Estimates for ideal, clean interfaces

Ima2 Sr2In2O5(100) on Fd-3m CoCr2O4(100)
functional: estimated r2SCAN+rVV10
work of separation: 3.61 J/m²

P43212 SiO2(001) on Fm-3m MgS(100)
functional: estimated r2SCAN+rVV10
work of separation: 1.65 J/m²

HfSi2 (010) [Cmcm]/PtF4 (010) [Fdd2]
functional: estimated r2SCAN+rVV10
remark: this method failed a lab check: work of separation
work of separation: 5.28 J/m²

InTe (100) [Fm-3m]/Pd13Te3 (100) [Fd-3m]
functional: estimated r2SCAN+rVV10
work of separation: 2.04 J/m²

Sr (001) coating on KBr (001)
functional: estimated r2SCAN+rVV10
remark: this method failed a lab check: a work of adhesion's change between two substrates
work of separation: 0.29 J/m²

TaO2 (100) [P42/mnm]/SrSn (010) [Cmcm]
functional: estimated r2SCAN+rVV10
work of separation: 1.13 J/m²

ZrSiSe (001) [P4/nmm]/ZrPtGe (100) [Pnma]
functional: estimated r2SCAN+rVV10
work of separation: 1.89 J/m²

SrSn (111) [Cmcm]/Mg (10-10) [P63/mmc]
functional: estimated r2SCAN+rVV10
work of separation: 1.02 J/m²